# Surrogate-model predictions for materials that may not exist (not simulated directly)

crystal & space group & method & κL (avg., isotopically pure, 300 K, r2SCAN-BTE) [W m⁻¹ K⁻¹] \\
\hline
Ag8Ga7AlSe8S8 & P1 & ML-r²SCAN & 0.50 \\